crystal	functional	remark	Young's modulus (Y) [GPa]
amorphous Si0.67Ti0.33O0.41N1.06	ML-r²SCAN+rVV10	a learned potential made the glass	176
amorphous Ta81Si19 oxynitride with 44% N	ML-r²SCAN+rVV10	a learned potential made the glass	133
amorphous Al39Te61 (at.%)	ML-r²SCAN+rVV10	a learned potential made the glass	29.2
amorphous Al46Hf26Y15Sc13 oxide	ML-r²SCAN+rVV10	a learned potential made the glass	140
amorphous Al2O3–BaO (51.5 mol% Al2O3, 48.5 mol% BaO)	ML-r²SCAN+rVV10	a learned potential made the glass	75
amorphous Ge7Si20Te73 (at.%)	ML-r²SCAN+rVV10	a learned potential made the glass	17.1
amorphous Fe48Ni31Al21 (at.%)	ML-r2SCAN meta-GGA	a learned potential made the glass; the modulus is about 15% above a fully relaxed glass's	136
amorphous Ta29Zr27Hf26La18 oxide	ML-r²SCAN+rVV10	a learned potential made the glass	114
amorphous Ni52Nb13S35 (at.%)	ML-r2SCAN meta-GGA	a learned potential made the glass; the modulus is about 15% above a fully relaxed glass's	95
amorphous In70H30 (density 1.836 g/cm³)	ML-r²SCAN+rVV10	a learned potential made the glass	41.2
amorphous Mo61Lu39 oxynitride with 23% N	ML-r²SCAN+rVV10	a learned potential made the glass	99
amorphous La0.51Ta0.26Si0.23O0.75N0.75	ML-r²SCAN+rVV10	a learned potential made the glass	96